Surrogate-model predictions

ML-estimated DFT-HSE06 run on 4H-silicon carbide, defect pair of a Pt substitutional on C and a C antisite on the Si site (remark: shallow levels aren't counted) finished: transition level above valence band (+3/+2) = 0.09 eV
estimated DFT-HSE06 run on monoclinic hafnia, defect pair of the O self-interstitial and a Mo substitutional on Hf (remark: shallow levels aren't counted) finished: transition level below conduction band (-1/-2) = 1.77 eV